Machine-learning estimates, not calculations

## cubic Ag(110) grown on rhombohedral TlErS₂(0001)
ML-predicted r²SCAN+rVV10 results
remark: this method failed a lab check: work of separation
work of separation: 0.55 J/m²

## orthorhombic ZrSi₂(001) grown on tetragonal In(001)
ML-predicted r²SCAN+rVV10 results
work of separation: 1.47 J/m²

## cubic ScNiSb(110) grown on tetragonal ZnIn₂Te₄(100)
ML-predicted r²SCAN+rVV10 results
work of separation: 1.22 J/m²

## trigonal Co₂AlSi₂(112̄0) grown on cubic YN(100)
ML-predicted r²SCAN+rVV10 results
remark: this method failed a lab check: work of separation
work of separation: 1.4 J/m²

## Fm-3m CaO(100) on R-3m RbHoSe2(11-20)
ML-predicted r²SCAN+rVV10 results
work of separation: 0.56 J/m²

## tetragonal CoPt(101) grown on TaN(101̄1) (P6̄m2)
ML-predicted r²SCAN+rVV10 results
work of separation: 4.41 J/m²

## cubic Cu(111) grown on cubic PtSn₂(111)
ML-predicted r²SCAN+rVV10 results
work of separation: 1.88 J/m²

## rhombohedral Sb(011̄5) grown on tetragonal TaRu(101)
ML-predicted r²SCAN+rVV10 results
work of separation: 2.29 J/m²

## trigonal PtTe₂(0001) grown on tetragonal MnPd(101)
ML-predicted r²SCAN+rVV10 results
work of separation: 1.55 J/m²

## cubic Mo(100) grown on monoclinic InNbO₄(111̄)
ML-predicted r²SCAN+rVV10 results
remark: this method failed a lab check: work of separation
work of separation: 2.58 J/m²

## Sn(100)/O-ended PtCoO₂(0001) (delafossite type) interface
ML-predicted r²SCAN+rVV10 results
remark: this method has passed no lab check, and failed one on pairs that react
work of separation: 2.47 J/m²

## TiSi₂(010) (Cmcm) grown on hexagonal Er(101̄0)
ML-predicted r²SCAN+rVV10 results
work of separation: 3.56 J/m²

## Fm-3m HoTe(100) on P63/mmc Mg(0001)
ML-predicted r²SCAN+rVV10 results
work of separation: 0.89 J/m²

## hexagonal PtSb(101̄0) grown on hexagonal AuSn(0001)
ML-predicted r²SCAN+rVV10 results
work of separation: 1.52 J/m²

## P63/mmc Hf(0001) on I-4 ZnGa2Se4(100)
ML-predicted r²SCAN+rVV10 results
remark: this method failed a lab check: work of separation
work of separation: 2.13 J/m²

## orthorhombic CuSe₂(001) grown on orthorhombic GdAlO₃(110)
ML-predicted r²SCAN+rVV10 results
remark: this method failed a lab check: work of separation
work of separation: 0.76 J/m²

## hexagonal LaCu₂(101̄1) grown on orthorhombic IrSi(010)
ML-predicted r²SCAN+rVV10 results
work of separation: 3.09 J/m²

## rhombohedral KPrTe₂(101̄4) grown on orthorhombic BeAl₂O₄(010)
ML-predicted r²SCAN+rVV10 results
work of separation: 1.12 J/m²

## orthorhombic YSi(010) grown on rhombohedral NaN₃(112̄0)
ML-predicted r²SCAN+rVV10 results
remark: this method failed a lab check: work of separation
work of separation: 0.65 J/m²

## tetragonal Ta₅Si₃(110) grown on tetragonal NbP(001)
ML-predicted r²SCAN+rVV10 results
work of separation: 4.46 J/m²

## hexagonal Be(101̄0) grown on orthorhombic Te₂SO₇(010)
ML-predicted r²SCAN+rVV10 results
remark: this method failed a lab check: work of separation
work of separation: 0.66 J/m²

## monoclinic TaSe₃(001) grown on trigonal CaSb₂O₆(101̄1)
ML-predicted r²SCAN+rVV10 results
remark: this method failed a lab check: work of separation
work of separation: 0.61 J/m²

## tetragonal FePd(101) grown on rhombohedral PdCoO₂(011̄5)
ML-predicted r²SCAN+rVV10 results
work of separation: 2.91 J/m²

## orthorhombic BaPd(010) grown on cubic Pd(110)
ML-predicted r²SCAN+rVV10 results
work of separation: 2.45 J/m²

## orthorhombic CaPtO₃(110) grown on orthorhombic CaTiO₃(100)
ML-predicted r²SCAN+rVV10 results
work of separation: 3.25 J/m²

## Fd-3m LiGa(100) on Pnnm PtGe2(010)
ML-predicted r²SCAN+rVV10 results
work of separation: 1.82 J/m²

## tetragonal ZrS(001) grown on cubic Pb(100)
ML-predicted r²SCAN+rVV10 results
work of separation: 0.69 J/m²

## C2/m CoGe(100) on P-6m2 MoP(0001)
ML-predicted r²SCAN+rVV10 results
work of separation: 4.05 J/m²

## orthorhombic TiGe₂(111) grown on tetragonal GeO₂(100)
ML-predicted r²SCAN+rVV10 results
remark: this method failed a lab check: work of separation
work of separation: 0.5 J/m²

## cubic CoSi₂(110) grown on hexagonal LaZn₅(0001)
ML-predicted r²SCAN+rVV10 results
work of separation: 2.69 J/m²

## Mo(110) on PbWO4(001) (scheelite structure)
ML-predicted r²SCAN+rVV10 results
remark: this method failed a lab check: a work of adhesion's change between two substrates
work of separation: 1.43 J/m²

## Cmcm YSi(111) on P-3m1 Ni2In3(10-10)
ML-predicted r²SCAN+rVV10 results
work of separation: 2.39 J/m²